Estimates, from a fitted model

# ML-estimated resistivity [μΩ·cm]; ML-estimated polycrystalline bulk modulus [gigapascals]
NaAl0.97Ga0.03Ge: 1169, 38.3
Ba3Hf6SiC4N3: 102, 130
RbNi2S2: 176, 40.1
Nd3CdN: 96, 73
V3O: 80, 220
Er3Rh4Sn13: 75, 92
Be4V: 24.9, 138
BaCo2Sb2: 81, 56
Yb0.95Y0.05Pd2Sn (Fm-3m): 60, 118
CuCo2Se4 (Fd-3m): 308, 100
ScV6Pb6: 157, 103
In2CuSe4 (Fd-3m): 128, 56
GaIr4: 41.7, 309
Zr4RhC3: 81, 190
Sc(FeGe)2: 223, 123
Ta0.6Mo0.4: 11.9, 220
La16Ga10Au3: 211, 53
NaSr3N: 78, 20.1
V2Er2N3: 108, 181
CCu2La2O2: 141, 108
SrCo4I2: 116, 43.2
LaNi2S2: 95, 97
Mn5Si0.34B2P0.66: 161, 168
La0.7Eu0.3 (P63/mmc): 134, 19.6
AlB2W2: 40.7, 276
Zr3GaN (Cmcm): 66, 148
Mg41Ir8: 36.5, 64
Gd0.94La0.06: 155, 36.8
Al3Ru4P2: 110, 207
MgCd1.89C0.11: 22.5, 52
Sc0.2Ti0.8: 71, 91
AuB2Ir2: 48.1, 255